Machine-learning estimates, not calculations

{"formula": "monoclinic HfO2", "sg": "P21/c", "case": "In on Hf's site next to interstitial Ni", "xc": "surrogate HSE06", "remark": "shallow levels aren't counted", "transition level above valence band (-1/-2) [eV]": 5.4}
{"formula": "3C-SiC", "sg": "F-43m", "case": "vanadium substituting for C next to Hf substituting for C", "xc": "ML-HSE", "remark": "shallow levels aren't counted", "transition level above valence band (+1/0) [eV]": 1.86}
{"formula": "hexagonal La2O3", "sg": "P-3m1", "case": "Ta substituting for La next to substitutional Li on the La site", "xc": "estimated HSE06", "remark": "shallow levels aren't counted", "thermodynamic charge transition level (0/-1) from the valence band [eV]": 4.64}
{"formula": "diamond", "case": "In on C's site next to a vacancy of C", "xc": "ML-HSE06", "remark": "shallow levels aren't counted", "transition level for -1/-2 relative to the VBM [eV]": 3.57}
{"formula": "HfZrO4", "sg": "Pc", "case": "K on the Zr sublattice adjacent to H at an interstitial site, an ordered alloy", "xc": "ML-HSE06", "remark": "shallow levels aren't counted", "transition level above valence band (+1/0) [eV]": 0.91}
{"formula": "SiGe, ordered as zinc blende (the real alloy is random)", "case": "complex of a vacancy on the Si sublattice and substitutional Li on the Si site at nearest-neighbour separation", "xc": "estimated HSE06", "remark": "shallow levels aren't counted", "ε(-1/-2) − E_V [eV]": 0.69}
{"formula": "β-Ga2O3", "case": "Ga_i interstitial beside a cobalt interstitial", "xc": "surrogate HSE06", "remark": "shallow levels aren't counted", "ε(+2/0) − E_V [eV]": 4.06}
{"formula": "HfSiO4", "sg": "I41/amd", "case": "nearest-neighbor pair of a Ta_Hf substitution and sulfur in place of one oxygen atom", "xc": "ML-HSE06", "remark": "shallow levels aren't counted", "0/-1 level relative to the VBM [eV]": 5.55}